{"compound": "sodium copper aluminum sulfide (NaCuAl2S4)", "space_group": "No. 7", "method": "ML-HSE06", "predicted smallest direct gap including spin–orbit coupling (SOC) [eV]": 3.65}
{"compound": "francium scandium bromide (Fr2ScBr5)", "space_group": "No. 123", "method": "ML-HSE06", "predicted smallest direct gap including spin–orbit coupling (SOC) [eV]": 4.09}
{"compound": "Ra3V2S8", "space_group": "R-3m", "method": "ML-r2SCAN+rVV10", "predicted smallest direct gap including spin–orbit coupling (SOC) [eV]": 1.66}
{"compound": "francium potassium tantalum telluride (Fr2KTaTe4)", "space_group": "No. 121", "method": "ML-HSE06", "predicted smallest direct gap including spin–orbit coupling (SOC) [eV]": 1.91}
{"compound": "barium platinum oxide (Ba6PtO5)", "space_group": "No. 12", "method": "ML-r2SCAN", "predicted smallest direct gap including spin–orbit coupling (SOC) [eV]": 2.49}
{"compound": "calcium thorium chloride (CaThCl6)", "space_group": "No. 148", "method": "ML-r2SCAN+rVV10", "predicted smallest direct gap including spin–orbit coupling (SOC) [eV]": 5.07}
{"compound": "lanthanum platinum oxide (La2PtO4)", "space_group": "No. 11", "method": "ML-HSE06", "predicted smallest direct gap including spin–orbit coupling (SOC) [eV]": 2.09}
{"compound": "rubidium potassium iridium fluoride (Rb2KIrF6)", "space_group": "No. 225", "method": "ML-HSE06", "predicted smallest direct gap including spin–orbit coupling (SOC) [eV]": 4.43}
{"compound": "NaSnO5P", "space_group": "No. 11", "method": "ML-HSE06", "predicted smallest direct gap including spin–orbit coupling (SOC) [eV]": 4.96}
{"compound": "lanthanum gold bromide (La7AuBr12)", "space_group": "No. 2", "method": "ML-HSE06", "predicted smallest direct gap including spin–orbit coupling (SOC) [eV]": 0.58}
{"compound": "CsK3Zn2Pb2 intermetallic", "space_group": "No. 6", "method": "ML-HSE06", "predicted smallest direct gap including spin–orbit coupling (SOC) [eV]": 0.59}
{"compound": "KH3F4", "space_group": "No. 167", "method": "ML-HSE06", "predicted smallest direct gap including spin–orbit coupling (SOC) [eV]": 9.07}
{"compound": "Zn8Ti3GeO16", "space_group": "No. 2", "method": "ML-r2SCAN", "predicted smallest direct gap including spin–orbit coupling (SOC) [eV]": 2.80}
{"compound": "Tl2Al4RbFrCl8F8", "space_group": "No. 148", "method": "ML-HSE06", "predicted smallest direct gap including spin–orbit coupling (SOC) [eV]": 5.80}
{"compound": "Sn2In2Sc2Na6Br5Cl13", "space_group": "No. 7", "method": "ML-r2SCAN+rVV10", "predicted smallest direct gap including spin–orbit coupling (SOC) [eV]": 2.72}
{"compound": "sodium thallium cadmium chloride (Na2Tl2CdCl6)", "space_group": "No. 12", "method": "ML-HSE06", "predicted smallest direct gap including spin–orbit coupling (SOC) [eV]": 4.28}
{"compound": "CaBeBa2Sb2O", "space_group": "No. 71", "method": "ML-r2SCAN+rVV10", "predicted smallest direct gap including spin–orbit coupling (SOC) [eV]": 0.49}
{"compound": "NaTl2Sb3S6", "space_group": "R-3m", "method": "ML-r2SCAN", "predicted smallest direct gap including spin–orbit coupling (SOC) [eV]": 0.64}
{"compound": "potassium mercury yttrium fluoride (KHgYF6)", "space_group": "No. 163", "method": "ML-r2SCAN", "predicted smallest direct gap including spin–orbit coupling (SOC) [eV]": 3.92}
{"compound": "K2HgS2O6", "space_group": "No. 166", "method": "ML-HSE06", "predicted smallest direct gap including spin–orbit coupling (SOC) [eV]": 4.05}
{"compound": "tin nickel oxide (SnNiO4)", "space_group": "No. 14", "method": "ML-HSE06", "predicted smallest direct gap including spin–orbit coupling (SOC) [eV]": 1.66}
{"compound": "sodium lithium aluminum arsenide (Na2LiAlAs2)", "space_group": "No. 72", "method": "ML-HSE06", "predicted smallest direct gap including spin–orbit coupling (SOC) [eV]": 2.20}
{"compound": "BiNO3", "space_group": "P21/c", "method": "ML-HSE06", "predicted smallest direct gap including spin–orbit coupling (SOC) [eV]": 3.65}
{"compound": "GaSrIO6", "space_group": "No. 163", "method": "ML-r2SCAN", "predicted smallest direct gap including spin–orbit coupling (SOC) [eV]": 3.59}